Estimates, from a fitted model

Columns: ML-estimated thermal conductivity [W/(m K)]; ML-estimated elastic modulus E [GPa]; ML-estimated heat of formation [eV per atom]; ML-estimated atomic volume [Å³]
BaIn2GeS6 is 0.82 50 -1.08 24.9
SrEu2MgCu2Ge3 is 7.2 81 -0.58 23.1
Na2As2Sn is 1.65 36.9 -0.41 26.3
K3Li3MnTe4 is 1.16 27.4 -1.09 30.7
ZnAsTe0.95Se0.05 is 2.78 64 -0.34 25.8
Cs0.97Rb0.03Ag5Te3 is 0.173 29.3 -0.35 27.6
RbGaSe2O6 is 1.76 55 -1.51 15.59
Ag3NbS3.64Se0.36 is 0.67 31.6 -0.52 24.8
MgSnAsP is 4.65 66 -0.40 25.8
ordered Mg2Si0.25Sn0.75 is 3.84 82 -0.26 24.6
AgBiSe2S2 is 0.55 43.1 -0.21 23.8
MoHf2 is 21.0 121 -0.13 19.86
Ta6ZnPtWO21 is 2.27 183 -2.59 12.56
Yb4Si2Se3O7 is 3.05 135 -2.96 14.52
Al2Rh is 43.8 206 -0.82 14.73
Cs1.98Rb0.02SiP2 is 1.15 22.8 -0.62 32.8
Hf2RhSb3 is 11.1 137 -0.70 21.6
Sc0.33Yb1.67Si2O7 is 3.96 191 -3.50 12.33
Zr2P2PdSe4S6 is 2.90 39.0 -0.85 24.0
NaAgS is 0.92 50.1 -0.70 20.1
CsYF4 is 1.89 49.9 -3.98 18.49
Pt0.4Pd0.6Cl is 2.10 30.8 -0.43 20.5
BaSnCl4 is 0.52 28.8 -1.98 29.1
NbCu3Se0.34S3.66 is 3.09 64 -0.70 20.4